{"formula": "tetragonal Ga2AsP(100) [zincblende (110)]/orthorhombic InGaN2(010) [wurtzite (10-10)] heterojunction", "xc": "ML-r2SCAN+rVV10 with HSE06 band edges", "valence-band offset (Ga2AsP minus InGaN2) [eV]": 1.03}
{"formula": "Cd0.25Mg0.75Se0.75Te0.25/Mg0.75Hg0.25Se heterostructure, coherently strained to (110)-oriented InP", "xc": "ML-HSE06+SOC", "remark": "this method failed a lab check", "valence-band offset (Cd0.25Mg0.75Se0.75Te0.25 minus Hg0.25Mg0.75Se) [eV]": 0.34}
{"formula": "AsRhSb", "sg": "P21/c", "case": "point defect Se(As), Δμ at the growth limit of lowest defect ΔH_f", "xc": "ML-r2SCAN with HSE06 band edges", "remark": "further charges may be stable", "formation energy (E_F = E_g/2) [eV]": 0.28}
{"formula": "BeCdP4Si2", "sg": "I-4", "case": "point defect Tl(Cd)", "xc": "ML-r2SCAN with HSE06 band edges", "remark": "further charges may be stable", "transition level ε(+1/0) measured from the VBM [eV]": 1.91}
{"formula": "SrHfO3/BiLu0.75Sc0.25O3 heterostructure, coherently strained to (001)-oriented NdGaO3", "xc": "an ML model of a dielectric-dependent hybrid+SOC", "remark": "this method failed a lab check", "conduction-band offset (BiSc0.25Lu0.75O3 minus SrHfO3) [eV]": -1.36}
{"formula": "CuIn5Sc3", "sg": "P-62m", "xc": "ML-r2SCAN meta-GGA", "heat of formation [eV atom⁻¹]": -0.40}
{"formula": "C12H8Hg2I4N6", "sg": "P-1", "xc": "ML-r2SCAN and r2SCAN+rVV10", "ε_∞": 3.97}
{"formula": "CuOSbSe", "sg": "P4/nmm", "case": "copper vacancy hopping, ion charge: 1, path: the easiest", "xc": "ML-r2SCAN on a learned potential's paths", "activation energy for migration [eV]": 0.14}
{"formula": "Cu8In3Zr", "sg": "P3m1", "xc": "ML-r2SCAN meta-GGA", "incompressibility [GPa]": 127}
{"formula": "C8H5N5", "sg": "P-1", "case": "(111) surface, from the bulk band edges", "xc": "ML-r2SCAN meta-GGA", "ionization potential (IP) [eV]": 6.49}
{"formula": "O4SrTaZr2(11-1) slab", "sg": "C2", "xc": "ML-r2SCAN meta-GGA", "γ_surf [J m⁻²]": 1.18}
{"formula": "CaLiZn(10-1) slab", "sg": "C2/m", "xc": "ML-r2SCAN meta-GGA", "work function [eV]": 2.77}
{"formula": "LaLu0.75In0.25O3/LaScO3 heterostructure, coherently strained to (001)-oriented SrTiO3", "xc": "an ML model of a dielectric-dependent hybrid+SOC", "remark": "this method failed a lab check", "valence-band offset (LaIn0.25Lu0.75O3 minus LaScO3) [eV]": 0.45}
{"formula": "GaN(10-10) with an YZn overlayer", "xc": "ML-r2SCAN meta-GGA", "interface energy [J m⁻²]": -0.51}
{"formula": "HfTiI6", "sg": "C2/m", "case": "interstitial I", "xc": "ML-DD-RSH-CAM", "remark": "further charges may be stable", "acceptor ionization energy (0/−1) [eV]": 1.52}
{"formula": "film of Ru(0001) on orthorhombic perovskite-type LaGaO3(120)", "xc": "ML-r2SCAN+rVV10", "remark": "this method failed a lab check", "work of separation (WoS) [J m⁻²]": 1.67}